Machine-learning estimates, not calculations

ML-HSE06 run on monoclinic ZrO2 in P21/c, Al on Zr's site next to Te on O's site finished: binding energy (positive if they attract) (Al_Zr(+1) + Te_O(+4) → Al_Zr–Te_O(+5)) = 4 eV
surrogate HSE06 run on CuAu-type InGaAs2, substitutional As on the Ga sublattice next to Sc replacing a Ga atom, an ordered alloy finished: association energy for As_Ga(+2) + Sc_Ga(0) → As_Ga–Sc_Ga(+2) = 0.04 eV
surrogate HSE06 run on InGaZnO4 in P2/m, V_O-Mn_i pair, an ordered alloy finished: charge-conserving binding energy for v_O(+2) + Mn_i(+4) → v_O–Mn_i(+6) = -1.69 eV
surrogate HSE06 run on monoclinic HfO2 in P21/c, Sr at a site normally held by Hf in the first coordination shell of the Cu-on-Hf substitution finished: energy lowering upon pairing, Cu_Hf(-1) + Sr_Hf(-1) → Cu_Hf–Sr_Hf(-2) = 1.37 eV
ML-estimated HSE06 run on 4H-SiC, In_C-P_C complex finished: complex binding energy for total charge +1 = 0.06 eV
surrogate HSE06 run on zinc-blende GaAs, complex of an As atom occupying a Ga site and substitutional In on the Ga sublattice finished: binding energy (positive if they attract) (As_Ga(0) + In_Ga(0) → As_Ga–In_Ga(0)) = 0.08 eV
ML-estimated HSE06 run on zinc-blende GaP, P vacancy and a single P vacancy on neighbouring sites finished: neutral binding energy = 1.45 eV
estimated HSE06 run on silicon, Si vacancy next to interstitial K finished: binding energy (attraction positive) for v_Si(-1) + K_i(+1) → v_Si–K_i(0) = 1.22 eV
ML-estimated HSE06 run on hexagonal La2O3, Sc on the La site beside C replacing an O atom finished: fixed-charge binding energy for C_O(+2) + Sc_La(0) → C_O–Sc_La(+2) = 1.12 eV
surrogate HSE06 run on rutile TiO2 in P42/mnm, Ca occupying one Ti site immediately neighbouring one Fe atom in an interstitial position finished: binding energy (positive if they attract) (Ca_Ti(-2) + Fe_i(+1) → Ca_Ti–Fe_i(-1)) = 0.31 eV
ML-predicted HSE06 run on cuprite Cu2O, first-neighbour pair formed by F on the O sublattice and substitutional S on the O site finished: binding energy (Fermi level at the valence band's top) = 0.02 eV
surrogate HSE06 run on α-Al2O3, Mg_Al-Ni_Al pair finished: binding energy (attraction positive) for Mg_Al(0) + Ni_Al(+1) → Mg_Al–Ni_Al(+1) = 0.6 eV
surrogate HSE06 run on alpha-GaN, one P atom in place of a host N atom as a nearest neighbour of a single Y atom replacing Ga finished: pair binding energy at total charge +5 = 0.24 eV
ML-estimated HSE06 run on β-Ga2O3, Mo substituting for Ga paired with an interstitial Na atom at nearest-neighbour distance finished: E_B (neutral) = 0.09 eV
estimated HSE06 run on bromellite (BeO), As occupying one Be site adjacent to a single Sc atom replacing Be finished: binding energy with pair and constituents neutral = 3.64 eV
estimated HSE06 run on α-quartz SiO2 in P3221, N_O-Y_Si pair finished: pair binding energy at total charge -2 = -1.51 eV